ML estimates for materials that may not exist

Formula; Symmetry; Theory; High-frequency dielectric constant
BaMg₂Hf₂O₇; I4/mmm, #139; ML-r2SCAN; 4.0